Surrogate-model predictions

formula; functional; remark; result
hexagonal V₂AlC (0001)/cubic PbSe (100) interface; ML-predicted r2SCAN+rVV10; this method failed a lab check: work of separation; work of separation (WoS) 2.72 J/m2
Im-3m Cr(100) on I4/mcm Pt3Ge(211); ML-predicted r2SCAN+rVV10; -; work of separation (WoS) 4.17 J/m2
cubic MnS (100)/cubic NaCl (100) interface; ML-predicted r2SCAN+rVV10; -; work of separation (WoS) 0.34 J/m2
tetragonal Mo₂N (001)/cubic LuMg (100) interface; ML-predicted r2SCAN+rVV10; -; work of separation (WoS) 2.88 J/m2
tetragonal Co₂B (101)/hexagonal Dy (0001) interface; ML-predicted r2SCAN+rVV10; -; work of separation (WoS) 3.93 J/m2
3C-Ag (100)/inverse perovskite Ti₃InN (110) interface; ML-predicted r2SCAN+rVV10; -; work of separation (WoS) 2.98 J/m2
cubic Si (100)/orthorhombic ZnGeN₂ (100) interface; ML-predicted r2SCAN+rVV10; -; work of separation (WoS) 2.51 J/m2
R-3m Sb(0001) on I-42m Cu2ZnGeS4(001); ML-predicted r2SCAN+rVV10; this method failed a lab check: work of separation; work of separation (WoS) 0.5 J/m2
P63/mmc Hf(10-11) on R-3m Bi2Te3(0001); ML-predicted r2SCAN+rVV10; this method failed a lab check: work of separation; work of separation (WoS) 2.1 J/m2
R-3m Pt2Te3(0001) on C2/m NiPS3(001); ML-predicted r2SCAN+rVV10; this method failed a lab check: work of separation; work of separation (WoS) 0.31 J/m2
cubic Cu₃Au (110)/trigonal SrZn₂As₂ (0001) interface; ML-predicted r2SCAN+rVV10; this method failed a lab check: work of separation; work of separation (WoS) 2.08 J/m2
Cu (001) on a scheelite-structured BaWO₄ (101) substrate; ML-predicted r2SCAN+rVV10; this method failed a lab check: a work of adhesion's change between two substrates; interfacial cleavage energy 0.57 J/m2